Surrogate-model predictions (not calculations):

[ML-r²SCAN+rVV10] AcI2Br (Cmcm): hole mass = 1.21 m_e
[ML-DFT-HSE06] amorphous SiO2–ZnO–MgO (43 mol% SiO2, 33 mol% ZnO, 24 mol% MgO) (remark: a learned potential made the glass): predicted gap with tail states = 4.78 eV